Surrogate-model predictions

Calculations on a complex of niobium replacing a gallium atom and a lithium atom at an interstitial site in β-Ga2O3 with ML-predicted HSE06 (remark: shallow levels aren't counted) yield a ε(+3/+2) measured down from the conduction band edge of 1.72 eV. With estimated HSE06, we obtain for one Sr atom in place of a host Si atom and a single As atom replacing O on neighbouring sites in alpha-quartz SiO2 (remark: shallow levels aren't counted) a E_C − ε(+2/+1) of 6.23 eV. With surrogate HSE06, we obtain for a complex of the Ge_C substitutional defect and a single N interstitial at nearest-neighbour separation in diamond (remark: shallow levels aren't counted) a ε(+1/0) measured down from the conduction band edge of 3.55 eV. With estimated HSE06, we obtain for Mg on Hf's site next to interstitial Be in monoclinic HfO2 (remark: shallow levels aren't counted) a ε(+2/0) measured down from the conduction band edge of 5.02 eV.